ML estimates for materials that may not exist (not calculations).

ML-r2SCAN+rVV10 predicts that amorphous Al81Sn19 oxide (remark: a learned potential made the glass) has a formation energy of -2.85 eV/atom. ML-r2SCAN+rVV10 predicts that a-Al$_{17}$Si$_{33}$Ag$_{20}$Te$_{30}$ (remark: a learned potential made the glass) has a formation energy of -0.02 eV/atom. ML-r2SCAN+rVV10 predicts that amorphous Si87H8Nb5 at 2.483 g/cm³ (remark: a learned potential made the glass) has a formation energy of 0.23 eV/atom. ML-r2SCAN+rVV10 predicts that a-Sr$_{0.55}$Al$_{0.21}$Y$_{0.13}$Hf$_{0.11}$O$_{0.667}$N$_{0.409}$ (remark: a learned potential made the glass) has a formation energy of -2.49 eV/atom. ML-r2SCAN meta-GGA predicts that a-C$_{55}$Ta$_{36}$Al$_9$ (remark: a learned potential made the glass) has a formation energy of -0.25 eV/atom. ML-r2SCAN+rVV10 predicts that a-As$_{19}$Ge$_{32}$Se$_{49}$ (remark: a learned potential made the glass) has a formation energy of -0.10 eV/atom. ML-r2SCAN+rVV10 predicts that amorphous 55B$_2$O$_3$-26.4BaO-18.6HfO$_2$ (mol%) (remark: a learned potential made the glass) has a formation energy of -2.89 eV/atom. ML-r2SCAN+rVV10 gives a-Si$_{42}$B$_{23}$C$_{35}$ (mass density 2.112 g cm⁻³) (remark: a learned potential made the glass) a formation energy of 0.36 eV/atom. ML-r2SCAN+rVV10 predicts that amorphous Al55Fe45 oxide (remark: a learned potential made the glass) has a formation energy of -2.75 eV/atom. ML-r2SCAN+rVV10 predicts that amorphous 33.1In$_2$O$_3$-62.1WO$_3$-4.8Ga$_2$O$_3$ (mol%) (remark: a learned potential made the glass) has a formation energy of -2.06 eV/atom. ML-r2SCAN meta-GGA predicts that Zr$_{61}$Nb$_{39}$ metallic glass (remark: a learned potential made the glass) has a formation energy of 0.16 eV/atom. ML-r2SCAN+rVV10 predicts that a-Ge$_{27}$S$_{20}$Se$_{53}$ (remark: a learned potential made the glass) has a formation energy of -0.18 eV/atom. ML-r2SCAN+rVV10 gives amorphous Pb94Zn6 oxide (remark: a learned potential made the glass) a formation energy of -1.23 eV/atom. ML-r2SCAN+rVV10 gives amorphous 49.1TeO$_2$-33.9HfO$_2$-17Ta$_2$O$_5$ (mol%) (remark: a learned potential made the glass) a formation energy of -2.43 eV/atom. ML-r2SCAN+rVV10 gives amorphous 66.4Ta$_2$O$_5$-20.6Al$_2$O$_3$-13.1TiO$_2$ (mol%) (remark: a learned potential made the glass) a formation energy of -3.07 eV/atom. ML-r2SCAN+rVV10 gives amorphous 39.9Ta$_2$O$_5$-47.6SiO$_2$-12.6ZnO (mol%) (remark: a learned potential made the glass) a formation energy of -2.92 eV/atom. ML-r2SCAN+rVV10 gives a-Ga$_{96}$N$_4$ (mass density 2.503 g cm⁻³) (remark: a learned potential made the glass) a formation energy of 0.13 eV/atom. ML-r2SCAN+rVV10 gives a-Ge$_{47}$Si$_6$Se$_{33}$S$_{14}$ (remark: a learned potential made the glass) a formation energy of -0.14 eV/atom. ML-r2SCAN+rVV10 predicts that amorphous 68.4MgO-31.6Nb$_2$O$_5$ (mol%) (remark: a learned potential made the glass) has a formation energy of -2.92 eV/atom. ML-r2SCAN+rVV10 gives amorphous Hf53Al26La17Sr4 oxide (remark: a learned potential made the glass) a formation energy of -3.63 eV/atom. ML-r2SCAN+rVV10 gives amorphous Al92Co8 oxide (remark: a learned potential made the glass) a formation energy of -3.13 eV/atom. ML-r2SCAN+rVV10 predicts that a-Ti$_{54}$C$_{40}$Si$_6$ (mass density 2.369 g cm⁻³) (remark: a learned potential made the glass) has a formation energy of -0.45 eV/atom. ML-r2SCAN+rVV10 gives a-Zr$_{0.58}$Al$_{0.27}$Si$_{0.12}$Hf$_{0.03}$O$_{0.693}$N$_{0.781}$ (remark: a learned potential made the glass) a formation energy of -2.38 eV/atom. ML-r2SCAN+rVV10 gives a-Si$_{53}$N$_{35}$H$_{12}$ (mass density 2.555 g cm⁻³) (remark: a learned potential made the glass) a formation energy of -0.53 eV/atom.